Estimates for ideal, clean interfaces

Within ML-r2SCAN+rVV10, P6/mmm MgB2(10-11) on Fm-3m Au(110) is found to have an interface separation energy of 2.35 J/m².
hexagonal MoS₂(0001) grown on rhombohedral KTbS₂(0001) was studied in ML-r2SCAN+rVV10, where its interface separation energy equals 0.25 J/m².
Within ML-r2SCAN+rVV10, cubic Laves phase NdMg₂(100) grown on tetragonal BiOCl(001) (remark: this method failed a lab check: work of separation) is found to have an interface separation energy of 1.08 J/m².
cubic Ta₃Al₂C(100) grown on t-HfO₂(100) was studied in ML-r2SCAN+rVV10 (remark: this method failed a lab check: work of separation), where its interface separation energy equals 2.13 J/m².
Within ML-r2SCAN+rVV10, Pm-3m ThRh3(111) on I4/mcm Ta2Si(211) is found to have an interface separation energy of 4.29 J/m².
Within ML-r2SCAN+rVV10, tetragonal Zr₉S₂(101) grown on rhombohedral Sr₂NI(101̄4) (remark: this method failed a lab check: work of separation) is found to have an interface separation energy of 1.37 J/m².
Within ML-r2SCAN+rVV10, B1 HoS(100) grown on tetragonal YSi₂(001) is found to have an interface separation energy of 1.5 J/m².
Within ML-r2SCAN+rVV10, antifluorite K₂Te(110) grown on orthorhombic Ag₂SO₄(011) is found to have an interface separation energy of 1.14 J/m².